Please note that all values here are machine-learned estimates of the indicated method's results, not actual calculations or measurements. Some random noise has been added.

The estimated hybrid DFT (HSE06) incremental binding energy (separate cluster and interstitial minus the combined complex, all neutral) for one Cr atom in an interstitial position bound to a cluster of one Ga substituted next to a vacancy in Ge (germanium) is 3.1 eV.
For zinc at the germanium position neighboring scandium in an interstitial position in zinc-blende SiGe (an ordered alloy), the association energy (neutral defects, positive means attraction) expected from estimated hybrid DFT (HSE06) is 2.5 eV.
Result for chlorine in an interstitial position next to chlorine in an interstitial position (Cl_i–Cl_i) in Si-I, estimated hybrid DFT (HSE06) level, pair binding energy for neutral pair from neutral constituents (> 0 is attractive): about 0.4 eV.
Checked the estimated hybrid DFT (HSE06) complex binding energy (isolated defects minus complex) for neutral pair from neutral constituents for the Zn–Li complex (Znᵢ–Liᵢ) in diamond cubic elemental silicon and got 0.8 eV.
The pairing energy for neutral defects (positive means attraction) for an interstitial vanadium atom neighboring an interstitial Mn atom in diamond-cubic germanium (No. 227), according to estimated hybrid DFT (HSE06), is about 2.4 eV.
With the estimated hybrid DFT (HSE06) functional, the binding energy (positive if they attract) (between neutral defects) for the (Mg_{Si}–S_{Si}) defect complex in diamond cubic elemental silicon (Fd3̄m) works out to 3.0 eV.
Estimated hybrid DFT (HSE06) | a vacancy of Si next to Na on Si's site in zinc-blende SiGe (F-43m, an ordered alloy) | binding energy (positive if they attract) (between neutral defects) | 2.0 eV
Note that the estimated hybrid DFT (HSE06) incremental interstitial binding energy for the defect in diamond-cubic Ge (Fd-3m) made by adding an extra Li atom between lattice sites to a vacancy with one N on neighbouring lattice sites (remark: all defects neutral) is 2.6 eV.
We report the estimated hybrid DFT (HSE06) binding energy of the complex for neutral defects (energy released on pairing) for a sodium dopant on a silicon site neighboring a cobalt dopant on a germanium site in zinc blende SiGe (F-43m, no. 216, an ordered alloy) as about 1.7 eV.
